# Predictions of a model fitted to DFT for known or invented materials

- Au2Cu [No. 71]: ML-r2SCAN, quasi-harmonic to first order average linear CTE at room temperature (r2SCAN) 18 10⁻⁶/K
- Al (111)–MgWO4 (010) (wolframite structure) interface: ML-r2SCAN+rVV10 with HSE06 band edges n-type Schottky barrier 0.4 eV
- amorphous Ga87Al13 oxide: ML-r²SCAN (remark: a learned potential made the glass) static relative permittivity 11
- Ca2Co7O27Ti9 [No. 40]: ML-HSE06, on the structure from r2SCAN+U ion-clamped dielectric constant 4.9